Machine-learning estimates, not calculations

Crystal, Method, Remark, Result
half-Heusler VFeSb (110) on cubic SrTiO₃ (110), ML-r2SCAN+rVV10, -, work of separation (WoS) 1.96 J m-2
cubic LaS (100) on cubic LaTe (100), ML-r2SCAN+rVV10, -, work of separation (WoS) 0.73 J m-2
cubic YB₁₂ (110) on cubic Ca (110), ML-r2SCAN+rVV10, -, work of separation (WoS) 2.81 J m-2
hexagonal ZrB₂ (101̄1) on half-Heusler YNiSb (110), ML-r2SCAN+rVV10, this method failed a lab check: work of separation, work of separation (WoS) 2.52 J m-2
orthorhombic FeAl₃Si₂ (001) on cubic InP (100), ML-r2SCAN+rVV10, this method failed a lab check: work of separation, work of separation (WoS) 2.34 J m-2
I-42d CdSiAs2(101) on I-42m Cu2CdGeTe4(001), ML-r2SCAN+rVV10, -, work of separation (WoS) 0.57 J m-2
trigonal SiTe₂ (0001) on WC-type ZrTe (112̄0), ML-r2SCAN+rVV10, -, work of separation (WoS) 1.8 J m-2
cubic GaSb (110) on cubic ScNiBi (110), ML-r2SCAN+rVV10, -, work of separation (WoS) 1.95 J m-2
orthorhombic Ti₆Ge₅ (010) on orthorhombic YGe₃ (010), ML-r2SCAN+rVV10, -, work of separation (WoS) 2.53 J m-2
orthorhombic Co₂Si (101) on orthorhombic BaPd (010), ML-r2SCAN+rVV10, -, work of separation (WoS) 1.96 J m-2
tetragonal TiAl (101) on trigonal AgScSe₂ (101̄2), ML-r2SCAN+rVV10, this method failed a lab check: work of separation, work of separation (WoS) 1.64 J m-2
P4132 Ta3Al2C(110) on Fm-3m Pt(110), ML-r2SCAN+rVV10, -, work of separation (WoS) 6.16 J m-2
hexagonal AuSn (0001) on MoSi2-type TaNi₂ (110), ML-r2SCAN+rVV10, -, work of separation (WoS) 2.55 J m-2
P6422 TaSi2(0001) on R-3 ZnGeO3(0001), ML-r2SCAN+rVV10, this method failed a lab check: work of separation, work of separation (WoS) 1.51 J m-2
tetragonal InBi (001) on tetragonal Co₂B (110), ML-r2SCAN+rVV10, -, work of separation (WoS) 2.71 J m-2
C2/c Ta6S(001) on P42/n Nb3Si(110), ML-r2SCAN+rVV10, -, work of separation (WoS) 5.43 J m-2
cubic SrF₂ (110) on orthorhombic PbZrO₃ (001), ML-r2SCAN+rVV10, -, work of separation (WoS) 1.06 J m-2
monoclinic Nb₆C₅ (111̄) on orthorhombic CaSO₄ (001), ML-r2SCAN+rVV10, this method failed a lab check: work of separation, work of separation (WoS) 0.82 J m-2
bcc W (110) on orthorhombic Ir₂Si (010), ML-r2SCAN+rVV10, -, work of separation (WoS) 6.01 J m-2
P42/mnm CoF2(110) on F-43m TmNiSb(100), ML-r2SCAN+rVV10, -, work of separation (WoS) 1.41 J m-2
α-Mg₃Sb₂ (101̄1) on rhombohedral RbHoSe₂ (101̄4), ML-r2SCAN+rVV10, -, work of separation (WoS) 0.66 J m-2
bcc Mo (110) on B2 YAg (110), ML-r2SCAN+rVV10, -, work of separation (WoS) 3.18 J m-2
Ce(001) on TiSi2(010) (C49 structure), ML-r2SCAN+rVV10, "this method has passed no lab check, and failed one on pairs that react", interfacial cleavage energy 2.74 J m-2
cubic ZnSe₂ (110) on tetragonal BaTiO₃ (210), ML-r2SCAN+rVV10, -, work of separation (WoS) 0.65 J m-2
L12 Ni₃Si (100) on cubic RbCaF₃ (110), ML-r2SCAN+rVV10, this method failed a lab check: work of separation, work of separation (WoS) 0.83 J m-2
fcc Rh (111) on cubic RuAl (111), ML-r2SCAN+rVV10, -, work of separation (WoS) 4.66 J m-2
cubic SrMg (100) on CsCl-type ThTe (110), ML-r2SCAN+rVV10, -, work of separation (WoS) 1.11 J m-2
hexagonal TaB₂ (101̄1) on cubic CuI (110), ML-r2SCAN+rVV10, this method failed a lab check: work of separation, work of separation (WoS) 0.98 J m-2
bcc Ta (110) on orthorhombic W₂C (010), ML-r2SCAN+rVV10, -, work of separation (WoS) 5.47 J m-2
Li (110)/HfSi₂ (101) interface, ML-r2SCAN+rVV10, "this method has passed no lab check, and failed one on pairs that react", interfacial cleavage energy 1.99 J m-2
tetragonal Mo₂B (001) on CsCl-type LiTl (100), ML-r2SCAN+rVV10, -, work of separation (WoS) 2.27 J m-2
Ce(001) on ZnAl2O4(001) (spinel structure), ML-r2SCAN+rVV10, this method failed a lab check: a work of adhesion's change between two substrates, interfacial cleavage energy 1.79 J m-2